Properties predicted by machine learning (not simulated directly)

Ca2RuAu (P4/mmm), neutral Ru vacancy, Ru-rich | ML-r²SCAN | net moment change 0.01 Bohr magnetons
Al₅BiFe₅LaSc₈ (#2), neutral La vacancy, La-rich | ML-r²SCAN | net moment change 0.26 Bohr magnetons
Pt₂S₄Sr (#74), neutral S vacancy, S-rich | ML-r²SCAN | net moment change 0.00 Bohr magnetons
CoFeSb₂ (#149), neutral Co vacancy, Co-rich | ML-r²SCAN | net moment change 0.67 Bohr magnetons
MnPo₂ (#164), neutral Mn vacancy, Mn-rich | ML-r²SCAN | net moment change -5.12 Bohr magnetons
Nb₁₀PdTa₂Te₁₁ (#8), neutral Te vacancy, Te-rich | ML-r2SCAN+rVV10 | net moment change 0.00 Bohr magnetons
RuZn (#221), neutral Ru vacancy, Ru-rich | ML-r²SCAN | net moment change -0.01 Bohr magnetons
Al₆O₁₂W (#148), neutral O vacancy, O-rich | ML-r²SCAN | net moment change 0.44 Bohr magnetons
MoO₆Y₂ (#142), neutral Y vacancy, Y-rich | ML-r²SCAN | net moment change 1.06 Bohr magnetons
CoGe₃Pr (#107), neutral Co vacancy, Co-rich | ML-r²SCAN (remark: 4f moments left out) | net moment change 0.00 Bohr magnetons
cobalt pyrophosphate (#14), neutral P vacancy, P-rich | ML-r²SCAN | net moment change 1.11 Bohr magnetons
Ag₂SrTe₂ (#62), neutral Sr vacancy, Sr-rich | ML-r2SCAN+rVV10 | net moment change 0.00 Bohr magnetons
Ba₄In₂Se₅Te₂ (#127), neutral Ba vacancy, Ba-rich | ML-r2SCAN+rVV10 | net moment change -0.01 Bohr magnetons
B₂CaS₄ (#70), neutral Ca vacancy, Ca-rich | ML-r²SCAN | net moment change -0.01 Bohr magnetons
molybdenum diarsenide (#42), neutral Mo vacancy, Mo-rich | ML-r2SCAN+rVV10 | net moment change 0.00 Bohr magnetons
Fe₂O₁₂Y₅ (#12), neutral Y vacancy, Y-rich | ML-r²SCAN | net moment change -1.70 Bohr magnetons